Estimates for ideal, clean interfaces

## orthorhombic Ru2Si(001)/hexagonal Hf(0001)
estimated r²SCAN+rVV10 results
W_sep: 5.1 J m⁻²

## I41/amd Mo2N(001) on P-4m2 CdZnTe2(112) [zincblende (110)]
estimated r²SCAN+rVV10 results
remark: this method failed a lab check: work of separation
W_sep: 1.48 J m⁻²